## HfBa2Ge (010) (Cmcm)
ML-r2SCAN results
electron work function: 2.17 eV

## Pb2SnO6 (C2/m)
ML-r²SCAN, without spin-orbit coupling, over all directions results
CBM effective mass: 0.207 m_e

## Bi3LaS6 (14-50) (R-3), from the bulk band edges
ML-r²SCAN+rVV10 results
ionization energy: 5.62 eV

## Nb3Ga–CdSe(0001) interface
ML-r²SCAN with HSE06 band edges results
remark: this method failed a lab check
φ_Bn: -0.40 eV

## KH11C12O5F2 (C2/c)
ML-r²SCAN, quasi-harmonic to first order results
direction-averaged linear expansion coefficient α_L(300 K) computed with the r2SCAN functional: 24.4 ×10⁻⁶ K⁻¹

## Hf3Se (Pm-3n)
ML-r2SCAN results
bulk elastic modulus: 121 GPa

## β-AlGa0.5In0.5O3/β-Al1.25In0.25Ga0.5O3 (substrate: β-Al1.25Ga0.75O3(010))
an ML model of a dielectric-dependent hybrid+SOC results
remark: this method failed a lab check
band offset CBM(β-Al1.25In0.25Ga0.5O3) − CBM(β-AlIn0.5Ga0.5O3): 0.84 eV

## GdP5 (10-1) (P21/m)
ML-r2SCAN results
E_ad of H using r²SCAN: 0.15 eV

## kesterite Ag2ZnSiSe4, gold substitutional on zinc
ML-r²SCAN with HSE06 band edges results
remark: further charges may be stable
(0/−1) level relative to the valence band maximum: 0.76 eV

## Sr2ScSbO6 (R3)
ML-r2SCAN results
low-frequency dielectric constant: 18.7

## V4OF11 (P1)
ML-r²SCAN+U results
shear modulus of elasticity: 36.2 GPa

## amorphous 52HfO2–48ZnO (mol%)
ML-r2SCAN results
remark: a learned potential made the glass
DC dielectric constant: 17.2